Estimated by a model fitted to DFT

{"compound": "Pt₆Si₅(001)/Mg(0001)", "method": "estimated r2SCAN+rVV10", "work per unit area to separate the interface into two free surfaces [J/m^2]": 2.61}
{"compound": "Fd-3m YPt2(111) on P-62m Pd2Si(11-21)", "method": "estimated r2SCAN+rVV10", "work per unit area to separate the interface into two free surfaces [J/m^2]": 3.04}
{"compound": "P6/mmm YB2(10-10) on Pnma Ca3AsN(110)", "method": "estimated r2SCAN+rVV10", "remark": "this method failed a lab check: work of separation", "work per unit area to separate the interface into two free surfaces [J/m^2]": 2.26}
{"compound": "ZnSe(100)/SrZnF₄(001)", "method": "estimated r2SCAN+rVV10", "work per unit area to separate the interface into two free surfaces [J/m^2]": 0.79}